Surrogate-model predictions for materials that may not exist (not first-principles results)

We ran ML-r2SCAN with HSE06 band edges on a Li vacancy defect in Li11ZrSb5 (space group Cm, #8) (under the most favorable growth conditions for the defect) (remark: further charges may be stable) and found that its formation energy with the Fermi level at midgap is -0.03 eV.
When the H interstitial in Er2MgS4 (space group Fd-3m, #227) is calculated with an ML model of the study of a defect (r2SCAN+rVV10, against HSE06's band edges) (remark: further charges may be stable), the E_f(defect) at EF = (EV + EC)/2 for the most favorable chemical potentials is 1.37 eV.
When Si incorporated on the Ga sublattice in Ga2GeTe (space group I-42d, #122) (under the most favorable growth conditions for the defect) is calculated with ML-r2SCAN+rVV10 with HSE06 band edges (remark: further charges may be stable), the formation energy with the Fermi level at midgap is 1.10 eV.
We ran ML-r2SCAN+rVV10 with HSE06 band edges on C on As's site in Al4Sb3As (space group P-43m) (in the growth that favours it most) (remark: further charges may be stable) and found that its formation energy with the Fermi level at midgap is 1.34 eV.
We ran an ML model of the study of a defect (r2SCAN+rVV10, against HSE06's band edges, with one trapped carrier's self-interaction removed) on Sb on S's site in CdZn4S5 (space group I-4) (remark: further charges may be stable) and found that its E_f(defect) at EF = (EV + EC)/2 for the most favorable chemical potentials is 1.61 eV.
When Te on P's site in B3AsP2 (space group P3m1) (in the growth that favours it most) is calculated with ML-r2SCAN+rVV10 with HSE06 band edges (remark: further charges may be stable), the formation energy with the Fermi level at midgap is 2.38 eV.
We ran ML-r2SCAN with HSE06 band edges on Ir incorporated on the Nb sublattice in barium zinc niobate (space group P-3m1, #164) (under the most favorable growth conditions for the defect) (remark: further charges may be stable) and found that its formation energy with the Fermi level at midgap is -0.19 eV.
We ran ML-r2SCAN+rVV10 with HSE06 band edges on a Zr vacancy defect in ZrGeTe3 (space group Pnma, #62) (under the most favorable growth conditions for the defect) (remark: further charges may be stable) and found that its formation energy with the Fermi level at midgap is 1.52 eV.